Predictions of a model fitted to DFT for known or invented materials.

When Mn3 Pd10 (P6$_3$/mmc) is calculated with ML-r2SCAN, the average linear thermal expansion coefficient at 300 K is 12.9 ppm/°C.

When Cl4 Li3 Sr2 (R$\bar{3}$m) is calculated with ML-r2SCAN, quasi-harmonic to first order, the direction-averaged linear expansion coefficient α$_L$(300 K) computed with the r2SCAN functional is 28.6 ppm/°C.

We ran ML-r2SCAN on Mn3 Pt10 (P6$_3$/mmc) and found that its average linear thermal expansion coefficient at 300 K is 10.0 ppm/°C.

We ran ML-r2SCAN, quasi-harmonic to first order on Al7ZrMo4O16 (P-1) and found that its direction-averaged linear expansion coefficient α$_L$(300 K) computed with the r2SCAN functional is 4.5 ppm/°C.

We ran ML-r2SCAN on ScTaO$_4$ (scandium tantalate) (F222) and found that its average linear thermal expansion coefficient at 300 K is 4.5 ppm/°C.

When Pb2 Ru1 Ti5 (Pbam) is calculated with ML-r2SCAN, quasi-harmonic to first order, the direction-averaged linear expansion coefficient α$_L$(300 K) computed with the r2SCAN functional is 10.0 ppm/°C.

When Ba2 O12 Sr4 Ti1 Zr2 (Pbam) is calculated with ML-r2SCAN, quasi-harmonic to first order, the direction-averaged linear expansion coefficient α$_L$(300 K) computed with the r2SCAN functional is 11.1 ppm/°C.

We ran ML-r2SCAN on ordered CaSe$_{0.75}$S$_{0.25}$ (P$\bar{4}$3m) and found that its average linear thermal expansion coefficient at 300 K is 5.9 ppm/°C.

We ran ML-r2SCAN on CaY2ZnO5 (Pnma) and found that its average linear thermal expansion coefficient at 300 K is 10.6 ppm/°C.

We ran ML-r2SCAN, quasi-harmonic to first order on Pd1 S5 Y7 (Cmcm) and found that its direction-averaged linear expansion coefficient α$_L$(300 K) computed with the r2SCAN functional is 10.9 ppm/°C.

We ran ML-r2SCAN on As1 Cu1 In1 O5 (P4$_2$/m) and found that its average linear thermal expansion coefficient at 300 K is 6.7 ppm/°C.

When Au32 Cs7 Sb1 Tl2 (Fmmm) is calculated with ML-r2SCAN, quasi-harmonic to first order, the direction-averaged linear expansion coefficient α$_L$(300 K) computed with the r2SCAN functional is 20.8 ppm/°C.